Estimated by a model fitted to DFT

ML-r²SCAN+rVV10 run on cubic NbC(100) on cubic GaSb(100) (remark: this method failed a lab check: work of separation) finished: interfacial work of separation = 1.1 J/m²